Approximate values: calculated results with some random noise added.

The approximate HSE06 prediction for the binding energy for neutral defects (energy released on pairing) of a defect pair of a calcium dopant on an aluminum site and an interstitial hydrogen atom in alpha-aluminium oxide (R-3c, #167) is 5.5 eV.
Approximate HSE06 predicts the (−/2−) CTL above the VBM for a defect pair of a germanium dopant on an aluminum site and an yttrium dopant on an aluminum site in w-aluminum nitride (remark: the host may rearrange around Ge_Al–Y_Al(-1); the host may rearrange around Ge_Al–Y_Al(-2); some electrons of Ge_Al–Y_Al(-2) may be the host's own; a lower state of Ge_Al–Y_Al(-2) may be missing) to be about 5.0 eV.
Here the energy of the highest-lying transition state in which the impurity atom moves for migration of the S_Si–Va_Si pair in SiC (silicon carbide) (F-43m, #216, 3C, +1 charge state, unpaired electrons: 1) is given by approximate r2SCAN as 1.53 eV.
Q: What is the approximate r²SCAN+rVV10 with HSE06 band edges ΔEc (WSeTe relative to WSi2N4) for a WSeTe/WSi2N4 heterobilayer? A: -0.37 eV.
Note on chromium hopping between interstitial positions in La2O3 (lanthanum(III) oxide) (P-3m1, #164, hexagonal, +3 charge state, unpaired electrons: 3) (remark: The lowest form's or the saddle's largest moves, in the smaller cell and then in HSE06, add up to over 0.8 Å, so HSE06's value is less sure): barrier to migration along the (0 0 1) plane with approximate HSE06 is about 1.18 eV.
Density functional theory with approximate r2SCAN puts the binding energy for Va_Hf (q = 0) + Va_O (q = +2) ⇌ (Va_Hf–Va_O) (q = +2) (energy released on pairing) for a hafnium–oxygen divacancy in zircon-type hafnium orthosilicate (remark: the host may rearrange around v_Hf–v_O(+2)) at about 2.24 eV.
This section concerns an interstitial fluorine atom in low quartz (silicon dioxide) (remark: F_i can rearrange into a lower defect), whose (0/−) CTL above the VBM in approximate r2SCAN is 1.75 eV.
Using approximate r²SCAN+rVV10 with HSE06 band edges, we find that the ΦBn for Ni(111) on Nb2O5(110) (B-type pentoxide structure) is 0.81 eV.
If approximate r²SCAN+rVV10 with HSE06 band edges is used for tetragonal Cu2CdSiTe4(001)/cubic GeTe(100), the resulting ΔEv (Cu2CdSiTe4 relative to GeTe) is about -0.47 eV.
